# A fitted model's guesses for possibly hypothetical materials

We ran ML-r²SCAN+D3 on amorphous Ge19Si81 (remark: a learned potential made the glass) and found that its formation energy is -0.5 eV/atom.
When the CaBi2/GaN(0001) interface is calculated with ML-r²SCAN with HSE06 band edges (remark: this method failed a lab check), the electron barrier is 0.8 eV.
When AuSn on Ge(111) is calculated with ML-r²SCAN with HSE06 band edges (remark: this method failed a lab check), the electron barrier is 0.7 eV.
We ran an ML model of a learned potential on a-Si0.6Y0.26Ta0.14O1.61N0.22 and found that its density is 4.0 g/cm³.
We ran ML-r²SCAN+rVV10 on a-Al2O3-SiO2-Li2O (molar ratio 36.6:47.3:16) (remark: a learned potential made the glass) and found that its formation energy is -3.0 eV/atom.
We ran ML-r²SCAN on amorphous HfO2-doped Ta2O5 (3.9 mol% HfO2) (remark: a learned potential made the glass) and found that its static dielectric constant is 19.
We ran ML-r²SCAN+rVV10 on a-Hf85N15 (2.066 g/cm3) (remark: a learned potential made the glass) and found that its formation energy is -0.4 eV/atom.
We ran ML-HSE06 on Sc3WO6 [R3] and found that its electronic permittivity is 4.9.